Estimated by a model fitted to DFT

compound & space group & system & theory & remark & result \\
\hline
β-Ga2O3 & - & In in place of one Ga atom paired with interstitial Cr & ML-HSE06 & - & pair binding energy at total charge 0 0.11 eV \\
zinc-blende InP & F-43m & extra, interstitial oxygen atom beside magnesium at an indium site & estimated HSE06 & - & neutral-state association energy 0.32 eV \\
bulk 2H-WS2 & - & Li occupying one W site adjacent to one Be atom in place of a host W atom & estimated HSE06 & shallow levels aren't counted & -1/-2 ionization level above the VBM 0.84 eV \\
AlAs & - & O_i(-2), zinc-blende & ML-predicted r2SCAN & - & migration barrier 2.08 eV \\
Al2O3 & - & Cr(i) carrying total charge 0, corundum & ML-predicted r2SCAN & - & energy barrier for diffusion (excluding formation) 3.03 eV \\
wurtzite BeO & P63mc & nearest-neighbour pair of a single Sr atom replacing Be and the Be monovacancy & estimated HSE06 & shallow levels aren't counted & ε(-1/-2) referenced to the valence band edge 3.04 eV \\
zinc-blende CdTe & - & Mn replacing a Cd atom beside an I atom occupying a Te site & ML-estimated HSE06 & shallow levels aren't counted & +1/0 thermodynamic level (from VBM) 0.87 eV \\
TaC & Fm-3m & Pt on the C site paired with a C vacancy, rock-salt & ML-r2SCAN & - & rate-limiting migration barrier 4.09 eV \\
rutile SnO2 & - & one Mg atom in place of a host Sn atom directly beside S occupying one O site & ML-predicted HSE06 & - & binding energy (positive if they attract) (Mg_Sn(-2) + S_O(0) → Mg_Sn–S_O(-2)) 0.45 eV \\
ZrO2 & P21/c & Re migration by the interstitial mechanism, monoclinic, charge +1 & ML-predicted r2SCAN & - & rate-limiting migration barrier 3.13 eV \\
rutile (TiO2) & - & Ge on Ti's site next to Nb on Ti's site & ML-HSE06 & - & binding energy for E_F pinned at the host's own trapped hole's level -0.02 eV \\
bulk 2H-MoS2 & - & substitutional Re on the Mo site directly beside Ni on the Mo sublattice & ML-predicted HSE06 & shallow levels aren't counted & energy of the -2/-3 transition above the valence band top 1.39 eV \\
rutile GeO2 & - & Ti on Ge's site next to W on Ge's site & surrogate HSE06 & - & complex binding energy with E_F at mid-gap 0.16 eV \\
rock-salt MgO & - & Zn on Mg's site next to interstitial Cr & ML-predicted HSE06 & - & binding energy (positive if they attract) (Zn_Mg(0) + Cr_i(0) → Zn_Mg–Cr_i(0)) 0.65 eV \\
cubic Sc2O3 & - & 1NN complex of substitutional Al on the Sc site with a single Cu interstitial & ML-HSE06 & shallow levels aren't counted & transition level above valence band (+1/-1) 4.99 eV \\
4H-SiC & - & iron interstitial paired with an extra, interstitial lithium atom & ML-HSE06 & shallow levels aren't counted & location of ε(+2/+1) above the valence band edge 1.5 eV \\
cubic GaAs & - & single Co interstitial and La at a site normally held by Ga on neighbouring sites & surrogate HSE06 & - & binding energy of the +1 complex 0.15 eV \\
B4 ZnO & - & F on O's site next to Sb on Zn's site & ML-predicted HSE06 & - & Fermi-level-dependent binding energy at the valence band's top -1.63 eV \\
monoclinic HfO2 & - & mobile interstitial N in charge state -1 & ML-predicted r2SCAN & - & hopping barrier for long-range diffusion 1.91 eV \\
cuprite Cu2O & - & Hf substituting for Cu paired with N on the O site & estimated HSE06 & shallow levels aren't counted & transition level below conduction band (+1/0) 1.91 eV \\
wurtzite AlN & P63mc & substitutional Mn on the Al sublattice beside Ge at an Al site & estimated HSE06 & shallow levels aren't counted & charge transition level (+2/+1) below the conduction band minimum 4.8 eV \\
bixbyite In2O3 & Ia-3 & one Mo atom in place of a host In atom next to the Fe_In substitutional defect & ML-HSE06 & - & energy released by the reaction Fe_In(0) + Mo_In(+1) → Fe_In–Mo_In(+1) 0.68 eV \\
α-quartz SiO2 & - & Te on O's site next to interstitial C & estimated HSE06 & - & binding energy of the +1 complex 1.42 eV \\
CuAu-I ordered InGaAs2 & P-4m2 & Li on In's site next to Sn on In's site, an ordered alloy & surrogate HSE06 & - & binding energy evaluated at the valence band's top 0.33 eV \\